Estimated by a model fitted to DFT

Crystal	Functional	Remark	Work of separation (WoS) [J/m²]
PdSi (101)/AgAuF₄ (112) junction	ML-predicted r2SCAN+rVV10	this method failed a lab check: work of separation	1.4
PrH₂ (111)/MoGe₂ (101) junction	ML-predicted r2SCAN+rVV10	-	2.2
Pt₆Si₅ (001)/TaB₂ (0001) junction	ML-predicted r2SCAN+rVV10	-	4.4
NbIr (100)/SiO₂ (001) (P4₁2₁2) junction	ML-predicted r2SCAN+rVV10	this method failed a lab check: work of separation	2.6